Estimates, from a fitted model

Each compound, then its ML-estimated atomic volume [Å³ per atom]
AsTe$_{3}$ONS$_{2}$F$_{6}$ | 19.5
BaCdCl4 | 28
RbNaBr2 | 34
NiW$_{3}$Se$_{6}$ | 19.2
KCuSi2 | 27
Nd$_{3}$Co$_{2}$Ge$_{7}$ | 19.2
Cr$_{4}$NaBiO$_{14}$ (I4, no. 79) | 14.7
SiBiNO$_{2}$ | 14.0
Ba$_{4}$LiGa$_{2}$B$_{8}$Br$_{3}$O$_{18}$ | 14.0
EuNa$_{2}$ZnSb$_{2}$ | 28
K2Sb3F11 | 17.2
NbVSeO$_{7}$ | 13.8
Sr$_{0.9955}$Pr$_{0.003}$Ti$_{0.27}$Zr$_{0.73}$O$_{3}$ | 13.3
Ag2HfF2(SO3)2 | 14.3
Gd2MgNiO6 | 11.0
GeNbAu | 16.6
TlHC$_{8}$O$_{2}$F$_{4}$ | 12.9
ErLi | 26
Ca$_{2}$NiPd$_{4}$O$_{11}$ | 11.4
Ba$_{4}$NaFe$_{2}$B$_{8}$Cl$_{3}$O$_{18}$ | 13.7
GdCoB$_{5}$O$_{10}$ | 9.0
AsCO3ClNF6 | 14.9
Ba2Fe2Se2Br2O | 24
Sr$_{3}$CoRhO$_{6}$ | 13.4